{"compound": "La2Pd2O5", "space_group": "P42/m", "system": "N on O's site", "method": "ML-hybrid DFT (HSE06)", "remark": "further charges may be stable", "transition level above valence band (0/-1) [eV]": 1.54}
{"compound": "Ti2RhIrAlTe", "space_group": "Pmm2, No. 25", "method": "ML-DFT (r2SCAN)", "shear modulus [GPa]": 62}
{"compound": "I4/mmm Na4OI2(001) covered by P-3m1 BaMg2Sb2(0001)", "method": "ML-r2SCAN+rVV10", "remark": "this method failed a lab check", "work of separation [J/m²]": 0.36}
{"compound": "Ca4Sb2OsW3Au", "space_group": "P4/m, No. 83", "method": "ML-DFT (r2SCAN)", "energy of formation [eV per atom]": -0.39}
{"compound": "P6_3/mmc Be(10-11) contact on I-42m Zr3GeO8(101)", "method": "ML-r2SCAN+rVV10 with HSE06 band edges", "remark": "this method failed a lab check", "electron barrier [eV]": 1.28}
{"compound": "Mg0.88Sb0.12 metallic glass", "method": "ML-DFT (r2SCAN)", "remark": "a learned potential made the glass; the modulus is about 15% above a fully relaxed glass's", "Young's modulus [GPa]": 40.7}
{"compound": "Mn3Ga3Fe2Co5Sn2Rh5", "space_group": "R3m, No. 160", "method": "ML-DFT (r2SCAN)", "plasma frequency [eV]": 3.88}
{"compound": "Hf4Zr2Nb3N8", "space_group": "Pbcm", "method": "ML-DFT (PBEsol)", "bulk modulus [GPa]": 282}
{"compound": "La2MgGe2", "space_group": "P4/mbm", "method": "ML-DFT (PBEsol)", "resistivity at 300 K [μΩ cm]": 65}
{"compound": "Y2In/In2AsP(110)", "method": "ML-r2SCAN with HSE06 band edges", "remark": "this method failed a lab check", "electron barrier [eV]": -0.21}
{"compound": "Cu3Sn2O7", "space_group": "Cmcm, No. 63", "system": "(001) surface plane, from the bulk band edges", "method": "ML-DFT (r2SCAN)", "ionization potential [eV]": 6.20}
{"compound": "AlAs/In0.125Al0.875P0.6875Sb0.3125 heterostructure, pseudomorphic on GaAs(001)", "method": "ML-HSE06 + SOC", "remark": "this method failed a lab check", "hole barrier from the first layer into the second [eV]": -0.51}